We used a machine-learned model to estimate what the named method would give for every value below; these are not calculations or measurements. Some random noise has been added.

If you need the E$_b$ (positive if bound) for neutral defects for a complex of Cl on the O site and vanadium on the Y site in cubic yttrium(III) oxide (Ia$\bar{3}$, #206), ML-hybrid DFT (HSE06) gives about 0.25 eV.
When P on O's site next to Te on O's site in HfSiO4 (I41/amd) is treated with ML-hybrid DFT (HSE06), the association energy for neutral defects (> 0 is attractive) is 1.3 eV.
As for the C_Ti-As_Sr associate in antiferrodistortive O3SrTi, the association energy for neutral pair from neutral constituents (energy released on pairing) with ML-hybrid DFT (HSE06) comes out at 1.38 eV.
As for the complex formed by Re incorporated on the Cd sublattice and Fe at an interstitial site in zinc blende cadmium telluride (F-43m), the binding energy of the complex for neutral defects (positive = bound) with ML-hybrid DFT (HSE06) comes out at 2.4 eV.
Q: What is the ML-hybrid DFT (HSE06) E<sub>b</sub> (isolated defects minus complex) for neutral defects for a defect pair of a carbon substitutional on selenium and a carbon substitutional on selenium (CSe–CSe) in 2H-WSe<sub>2</sub>? A: 0.9 eV.
Within the ML-hybrid DFT (HSE06) approximation, the binding energy E_b for neutral defects (energy released on pairing) for interstitial O next to interstitial Pd in CaF2 (Fm-3m) takes the value about 5.21 eV.
Based on ML-hybrid DFT (HSE06), the binding energy (neutral pair relative to its separate neutral parts, positive if bound) for the first-neighbour pair formed by one Nb atom in place of a host W atom and the W monovacancy in single-layer WSe2 is estimated at 0.5 eV.
The entry for substitutional titanium on the beryllium site neighboring substitutional lithium on the beryllium site (Ti_Be–Li_Be) in bromellite (BeO) records the ML-hybrid DFT (HSE06) E_b for neutral pair from neutral constituents (energy cost of separating the pair) as 7.4 eV.
With ML-hybrid DFT (HSE06), the binding energy for neutral pair from neutral constituents (> 0 is attractive) for the In–vacancy complex (In(Ce)–V(O)) in ceria (CeO2) (Fm-3m, No. 225) is 0.71 eV.
If ML-hybrid DFT (HSE06) is used for the Sb_Al–F_i center in rhombohedral lanthanum aluminum oxide, the resulting binding energy of the complex (neutral defects, energy released on pairing) is 4.7 eV.
In the ML-hybrid DFT (HSE06) description of F on O's site next to La on Hf's site in HfZrO4 (Pc, an ordered alloy), the binding energy for neutral defects (energy released on pairing) is 5.08 eV.
